Estimated by a model fitted to DFT

monoclinic HfO2 (P21/c), B_Hf-V_O complex by ML-estimated HSE06 → binding energy (positive if they attract) (between neutral defects) 4.14 eV
3C-SiC, interstitial Fe atom as a nearest neighbour of substitutional Sn on the Si site by ML-HSE06 → binding energy (positive if they attract) (Sn_Si(0) + Fe_i(+1) → Sn_Si–Fe_i(+1)) 0.02 eV